# Output of a DFT surrogate (not calculations)

At the ML-r²SCAN level, Be₇Ru₄Al₃Si(110) (Fm3̄m) shows a surface energy per unit area of 1.99 J/m².
At the ML-r²SCAN level, AuV₁₂Si₃(120) (Pmmm) shows a surface energy per unit area of 2.59 J/m².
At the ML-r²SCAN level, Ag₅CuMg₆(010) (Cmmm) shows a surface energy per unit area of 0.94 J/m².
According to ML-r²SCAN, the (010) surface of Cu2Ta4O11 (Ama2) has a surface energy per unit area of 1.10 J/m².
At the ML-PBEsol level, the (11-22) surface of Fe7Si2 (P-3m1) shows a surface energy per unit area of 3.00 J/m².
According to ML-r²SCAN, PtMg₅As₁₂O₃₆(11̄0) (P1̄) has a surface energy per unit area of 0.79 J/m².
According to ML-r²SCAN, Ca₃SbO₆(131) (C2/m) has a surface energy per unit area of 0.77 J/m².
At the ML-r²SCAN level, Sn₈Al₁₅TlO₃₂(101̄) (C2/m) shows a surface energy per unit area of 0.91 J/m².
According to ML-r²SCAN, CuY(001) (Pnma) has a surface energy per unit area of 1.25 J/m².
At the ML-r²SCAN level, the (321) surface of CaAl12 (I4/mmm) shows a surface energy per unit area of 0.93 J/m².
At the ML-r²SCAN level, AlBe₂Os₂SiH(102̄) (P1) shows a surface energy per unit area of 2.03 J/m².
At the ML-r²SCAN level, Na₃AsSe₄(110) (I4̄3m) shows a surface energy per unit area of 0.26 J/m².